# Machine-learning estimates for real and hypothetical materials

When CdS(10-10) (P63mc) deposited on Sr3SiO(100) (Pnma) is calculated with ML-r2SCAN+rVV10 with HSE06 band edges, the valence offset (film less substrate) is -2.2 eV.
We ran ML-r2SCAN with HSE06 band edges on a TiSb2 contact on Si(001), with interfacial P (remark: this method failed a lab check) and found that its electron barrier is 0.3 eV.
When cubic Hf2Ac2O7 [Fd-3m, no. 227] is calculated with ML-r2SCAN meta-GGA, the electronic permittivity is 4.2.
We ran ML-r2SCAN meta-GGA on ZrAu [P4/mmm] and found that its bulk modulus is 141 GPa.
We ran ML-r2SCAN+rVV10 with HSE06 band edges on a film of Sn(100) on orthorhombic perovskite-type SrSnO3(001) and found that its electron barrier is 0.2 eV.
When a triclinic C13H19NO3(0 1 0) slab [P-1, no. 2] is calculated with ML-r2SCAN meta-GGA, the ionization potential is 5.1 eV.
We ran ML-r2SCAN meta-GGA on TlLiYF5 [P21/c] and found that its static dielectric constant is 12.
We ran an ML model of the study of a defect (r2SCAN, against HSE06's band edges) on Zn_{Al} in monoclinic Al4SrO7 [C2/c, no. 15] (remark: further charges may be stable) and found that its defect's formation energy in mid-gap, under the growth that favours it is 0.6 eV.
When H_{i} in rhombohedral WGa3N5 [R3m, no. 160] is calculated with ML-HSE06 hybrid DFT (remark: further charges may be stable), the transition level above valence band (+1/0) is 1.9 eV.
When v_{Pt}^0 in orthorhombic PtFe [Pmma, no. 51] (Pt-rich) is calculated with ML-r2SCAN meta-GGA, the formation energy is 2.0 eV.
We ran ML-HSE06 hybrid DFT on hexagonal Ge3As2O9 [P63/m, no. 176] and found that its electronic permittivity is 3.0.
We ran ML-HSE06 hybrid DFT on monoclinic Bi12GdLa3O24 [C2, no. 5] and found that its estimated band gap is 3.1 eV.
When a pair of Al_O and O_Al antisite defects in triclinic TaAl2O5 [P1, no. 1] (charge: 0) is calculated with ML-r2SCAN meta-GGA, the energy to exchange two nearby atoms is 8.5 eV.
We ran an ML model of a dielectric-dependent hybrid with spin–orbit coupling on the junction between β-AlIn0.25Ga0.75O3 and β-Al1.5In0.5O3, pseudomorphic on β-Ga2O3(−201) (remark: this method failed a lab check) and found that its hole barrier from the first layer into the second is 0.0 eV.
When a trigonal ordered Cs1.5Rb0.5MoO4(10-12) slab [P-3m1, no. 164] (from the bulk band edges) is calculated with ML-r2SCAN meta-GGA, the ionization potential is 6.4 eV.
We ran ML-r2SCAN with HSE06 band edges on H_{i} in monoclinic Al2CaO4 [P21/m, no. 11] (in the growth that favours it most) (remark: further charges may be stable) and found that its formation energy with Fermi level in mid gap is 2.0 eV.